Surrogate-model predictions

a Na (110) coating on B-terminated W$_{2}$B (001) was studied in ML-r²SCAN+rVV10 (remark: this method has passed no lab check, and failed one on pairs that react), where its interfacial cleavage energy equals 1.6 J/m².
Within ML-r²SCAN+rVV10, hexagonal LaGa$_{2}$ (0001)/orthorhombic InSbS$_{3}$ (001) (remark: this method failed a lab check: work of separation) is found to have a work of separation (WoS) of 2.42 J/m².
Pm-3m YPd3(100) on P-62m CaP(10-10) was studied in ML-r²SCAN+rVV10 (remark: this method failed a lab check: work of separation), where its work of separation (WoS) equals 2.45 J/m².
Within ML-r²SCAN+rVV10, R-3m B6O(0001) on P21/m TiS3(10-1) is found to have a work of separation (WoS) of 2.34 J/m².
hexagonal Pt$_{2}$Ge (10-11)/orthorhombic SrSn (010) was studied in ML-r²SCAN+rVV10, where its work of separation (WoS) equals 2.07 J/m².
Within ML-r²SCAN+rVV10, a Pd (001) coating on NaF (001) (remark: this method failed a lab check: a work of adhesion's change between two substrates) is found to have an interfacial cleavage energy of 0.46 J/m².
Within ML-r²SCAN+rVV10, P4/nmm BiOI(001) on I-42m Cu2CdGeTe4(001) is found to have a work of separation (WoS) of 0.21 J/m².
Within ML-r²SCAN+rVV10, orthorhombic BaBr$_{2}$ (001)/cubic ZrO$_{2}$ (111) is found to have a work of separation (WoS) of 0.49 J/m².
Within ML-r²SCAN+rVV10, wurtzite-derived Zn$_{2}$PN$_{3}$ (100)/tetragonal BaCu$_{2}$O$_{2}$ (100) is found to have a work of separation (WoS) of 1.62 J/m².
Within ML-r²SCAN+rVV10, cubic Cu$_{3}$Au (100)/tetragonal SrMoO$_{4}$ (001) (remark: this method failed a lab check: work of separation) is found to have a work of separation (WoS) of 0.89 J/m².
Within ML-r²SCAN+rVV10, tetragonal SrHCl (001)/trirutile MgSb$_{2}$O$_{6}$ (001) is found to have a work of separation (WoS) of 0.62 J/m².
Within ML-r²SCAN+rVV10, cubic YMg (111)/cubic NaCl (100) (remark: this method failed a lab check: work of separation) is found to have a work of separation (WoS) of 0.44 J/m².
rhombohedral HgIn (01-12)/orthorhombic CaAg (010) was studied in ML-r²SCAN+rVV10, where its work of separation (WoS) equals 1.47 J/m².
fcc Pt (100)/cubic LaMg (110) was studied in ML-r²SCAN+rVV10, where its work of separation (WoS) equals 4.76 J/m².
Within ML-r²SCAN+rVV10, trigonal Sc$_{2}$C (0001)/orthorhombic RuP$_{2}$ (010) (remark: this method failed a lab check: work of separation) is found to have a work of separation (WoS) of 3.45 J/m².
Within ML-r²SCAN+rVV10, Pm-3m LuMg(100) on Pnnm RuAs2(010) (remark: this method failed a lab check: work of separation) is found to have a work of separation (WoS) of 3 J/m².
Within ML-r²SCAN+rVV10, C15 HfMo$_{2}$ (110)/hexagonal Ti$_{2}$GaC (0001) is found to have a work of separation (WoS) of 4.07 J/m².
cubic ZrRu (100)/trigonal NiTe$_{2}$ (0001) was studied in ML-r²SCAN+rVV10, where its work of separation (WoS) equals 2.78 J/m².
tetragonal TaAs (001)/tetragonal BaSe$_{3}$ (001) was studied in ML-r²SCAN+rVV10 (remark: this method failed a lab check: work of separation), where its work of separation (WoS) equals 2.44 J/m².
Within ML-r²SCAN+rVV10, cubic PbTe (100)/cubic Li$_{3}$Sb (100) is found to have a work of separation (WoS) of 0.99 J/m².
Within ML-r²SCAN+rVV10, orthorhombic FeAl$_{6}$ (001)/cubic HfO$_{2}$ (111) (remark: this method failed a lab check: work of separation) is found to have a work of separation (WoS) of 1.23 J/m².
P63mc CdS(11-20) on R-3m RbTmS2(0001) was studied in ML-r²SCAN+rVV10, where its work of separation (WoS) equals 0.28 J/m².
Within ML-r²SCAN+rVV10, a Rh (111) coating on N-terminated Ta$_{2}$N (−12−11) (remark: this method has passed no lab check, and failed one on pairs that react) is found to have an interfacial cleavage energy of 4.45 J/m².
Within ML-r²SCAN+rVV10, Fm-3m SrF2(111) on Fm-3m Cs2PtCl6(111) is found to have a work of separation (WoS) of 0.29 J/m².
Pm-3n Nb3Sn(111) on Im-3m Mo(100) was studied in ML-r²SCAN+rVV10, where its work of separation (WoS) equals 4.65 J/m².
R-3m NaRhO2(10-14) on I4/mmm Rb2CaH4(001) was studied in ML-r²SCAN+rVV10, where its work of separation (WoS) equals 0.68 J/m².
Pa-3 PdAs2(111) on F-43m CdS(111)A was studied in ML-r²SCAN+rVV10 (remark: this method failed a lab check: work of separation), where its work of separation (WoS) equals 1.17 J/m².
C15 HfMo$_{2}$ (110)/tetragonal Mo$_{2}$B (001) was studied in ML-r²SCAN+rVV10, where its work of separation (WoS) equals 5.2 J/m².
Within ML-r²SCAN+rVV10, P-3m1 AgScSe2(0001) on P63/mmc CuScO2(10-10) is found to have a work of separation (WoS) of 0.64 J/m².
Within ML-r²SCAN+rVV10, bcc V (100)/D03 LaMg$_{3}$ (100) is found to have a work of separation (WoS) of 2.18 J/m².
Within ML-r²SCAN+rVV10, fcc Au (111)/CrB-type NiB (110) is found to have a work of separation (WoS) of 2.59 J/m².
Pm-3n Nb3Pt(100) on Pm-3m YAg(110) was studied in ML-r²SCAN+rVV10, where its work of separation (WoS) equals 3.47 J/m².